Values estimated by a neural network for materials that may not exist

[ML-DFT (r2SCAN)] tetragonal K2ZnCl2F2(103) slab (I4/mmm): ionization energy = 6.39 eV
[ML-r2SCAN+rVV10] triclinic In3HgAsS4(010) slab (P-1): ionization energy = 6.01 eV
[ML-DFT (r2SCAN)] monoclinic SrLaMgTaO6(100) slab (P2_1): ionization energy = 5.99 eV
[ML-r2SCAN+rVV10] C18H30N4S2 (P-1), (100) surface: ionization energy = 4.81 eV
[ML-DFT (r2SCAN)] orthorhombic lithium tantalate(100) slab (Pnma): ionization energy = 7.03 eV
[ML-DFT (r2SCAN)] cubic LiMgRhH6(100) slab (P-43m): ionization energy = 6.11 eV
[ML-DFT (r2SCAN)] Mg3BSbO6 (Pm), (010) surface: ionization energy = 5.30 eV
[ML-r2SCAN+rVV10] triclinic DyH8C7N2Cl3(101) slab (P-1) (remark: 4f levels left out): ionization energy = 6.97 eV
[ML-DFT (r2SCAN)] tetragonal Tl2PdF5(210) slab (P4/mmm): ionization energy = 6.30 eV
[ML-DFT (r2SCAN)] triclinic ordered CsSbSe0.5Te1.5(100) slab (P-1): ionization energy = 4.46 eV
[ML-DFT (r2SCAN)] tetragonal Li4BaN2(001) slab (I4_1/amd): ionization energy = 2.13 eV
[ML-DFT (r2SCAN)] Lu3O4F (R-3m), (0001) surface: ionization energy = 6.59 eV
[ML-DFT (r2SCAN)] orthorhombic LaNTe(101) slab (Pnma): ionization energy = 3.89 eV
[ML-DFT (r2SCAN)] Co2BaN2 (Cc), (130) surface: ionization energy = 2.46 eV
[ML-r2SCAN+rVV10] trigonal Li3Y2GaN4(10-13) slab (P-3m1): ionization energy = 3.35 eV
[ML-DFT (r2SCAN)] orthorhombic ordered K0.5Na4.5InO4(010) slab (Pnma): ionization energy = 3.34 eV